Estimated by a model fitted to DFT

ML-r2SCAN+rVV10 predicts that NbRu (101) covered by tetragonal YSi2 (101) has an interface separation energy of 3.51 J/m².

ML-r2SCAN+rVV10 predicts that MoSe2 (0001) covered by KrF2 (101) has an interface separation energy of 0.26 J/m².

ML-r2SCAN+rVV10 gives P63/mmc Pt2B(0001) on R-3m KLaS2(0001) (remark: this method failed a lab check: work of separation) an interface separation energy of 0.52 J/m².

ML-r2SCAN+rVV10 gives Cmcm AgCuS(010) on I41/amd ThCl4(100) an interface separation energy of 0.45 J/m².

ML-r2SCAN+rVV10 gives monoclinic Ga2O3 (100) covered by MgSiAs2 (101) an interface separation energy of 0.68 J/m².

ML-r2SCAN+rVV10 predicts that GdAlO3 (001) covered by TiIr3 (110) (remark: this method failed a lab check: work of separation) has an interface separation energy of 3.07 J/m².

ML-r2SCAN+rVV10 gives CsBr (100) covered by FeNi3 (111) (remark: this method failed a lab check: work of separation) an interface separation energy of 0.57 J/m².

ML-r2SCAN+rVV10 predicts that InAs (100) covered by VN (100) (remark: this method failed a lab check: work of separation) has an interface separation energy of 0.76 J/m².

ML-r2SCAN+rVV10 predicts that LaRh (010) covered by YNi2 (100) has an interface separation energy of 2.16 J/m².

ML-r2SCAN+rVV10 gives TaB (010) covered by PdAs2 (110) an interface separation energy of 3.58 J/m².

ML-r2SCAN+rVV10 gives Fd-3m YIr2(110) on Pnma PbBr2(101) (remark: this method failed a lab check: work of separation) an interface separation energy of 1.48 J/m².

ML-r2SCAN+rVV10 gives Ama2 Sr2SnS4(100) on Fddd Sc2Te3(001) an interface separation energy of 0.64 J/m².

ML-r2SCAN+rVV10 predicts that Mo2N (001) covered by Po (100) has an interface separation energy of 1.68 J/m².

ML-r2SCAN+rVV10 gives Nb (111) covered by Ni3Sn4 (20-1) an interface separation energy of 3.48 J/m².

ML-r2SCAN+rVV10 predicts that SrTiO3 (110) covered by Rh2P (110) (remark: this method failed a lab check: work of separation) has an interface separation energy of 1.19 J/m².

ML-r2SCAN+rVV10 gives cubic CuI (110) covered by CaIn2P2 (10-10) an interface separation energy of 0.4 J/m².

ML-r2SCAN+rVV10 predicts that BeSe (110) covered by ThNi2 (0001) (remark: this method failed a lab check: work of separation) has an interface separation energy of 1.86 J/m².

ML-r2SCAN+rVV10 gives Ca(001) on TiSi2(001) (C54 structure) (remark: this method has passed no lab check, and failed one on pairs that react) a work of interfacial separation per unit area of 1.72 J/m².

ML-r2SCAN+rVV10 predicts that Ag2BaSnSe4 (001) covered by Pt3Ge2 (101) (remark: this method failed a lab check: work of separation) has an interface separation energy of 0.84 J/m².

ML-r2SCAN+rVV10 gives Bi2O3 (010) covered by MgSiN2 (010) an interface separation energy of 0.85 J/m².

ML-r2SCAN+rVV10 predicts that Cu2ZnSiS4 (010) covered by ThGe (100) (remark: this method failed a lab check: work of separation) has an interface separation energy of 0.99 J/m².

ML-r2SCAN+rVV10 gives BaSe (100) covered by Nb3Te (100) (remark: this method failed a lab check: work of separation) an interface separation energy of 1.03 J/m².

ML-r2SCAN+rVV10 predicts that tetragonal PbTiO3 (210) covered by Ni3S2 (01-12) (remark: this method failed a lab check: work of separation) has an interface separation energy of 0.95 J/m².

ML-r2SCAN+rVV10 predicts that MgAl2C2 (10-11) covered by ZnO (10-10) has an interface separation energy of 1.87 J/m².

ML-r2SCAN+rVV10 gives SeO2 (100) covered by Pd2B (101) (remark: this method failed a lab check: work of separation) an interface separation energy of 0.69 J/m².

ML-r2SCAN+rVV10 predicts that ErMg (110) covered by TaSb2 (20-1) has an interface separation energy of 2.25 J/m².

ML-r2SCAN+rVV10 gives I4/mmm TaNi2(001) on I4/mcm CoSn2(110) an interface separation energy of 3.1 J/m².

ML-r2SCAN+rVV10 gives AgAlO2 (10-10) covered by KAuO2 (010) an interface separation energy of 0.39 J/m².

ML-r2SCAN+rVV10 gives Nb2B3 (111) covered by ZrH2 (112) an interface separation energy of 3 J/m².

ML-r2SCAN+rVV10 gives R-3 Pd20Te7(01-12) on F-43m CdTe(110) (remark: this method failed a lab check: work of separation) an interface separation energy of 1.13 J/m².

ML-r2SCAN+rVV10 predicts that ZnGa2Se4 (100) covered by rhombohedral LaAlO3 (01-12) has an interface separation energy of 0.35 J/m².

ML-r2SCAN+rVV10 predicts that Cr3C (010) covered by Mo2GaC (0001) has an interface separation energy of 6.42 J/m².